These calculated values have been blurred a little, so none is exact

B on Al's site next to C on N's site in wurtzite AlN [P63mc] was studied in approximate HSE06 (remark: B_Al–C_N(+5) has rearranged away from the named sites; B_Al–C_N(+5) may not be converged; C_N(+4) may not be converged), where its pair binding energy (B_Al• + C_N•••• ⇌ (B_Al–C_N)•••••, positive means attraction) equals 3.11 eV.
The As_N-Mn_Ga complex in GaN was studied in approximate HSE06, where its pair binding energy (As_N× + Mn_Ga•• ⇌ (As_N–Mn_Ga)••, positive means attraction) equals 1.37 eV.
Migration of the Sb_Si–V_Si pair in 4H-SiC [P6₃mc] (-2 charge state, unpaired electrons: 1) was studied in approximate r²SCAN, where its migration barrier at least along [1 2 0] equals 2.8 eV.
N on O's site next to Ta on Hf's site in HfO2 [Pca21] was studied in approximate HSE06, where its pair binding energy (N_O′ + Ta_Hf× ⇌ (N_O–Ta_Hf)′, positive means attraction) equals 0.36 eV.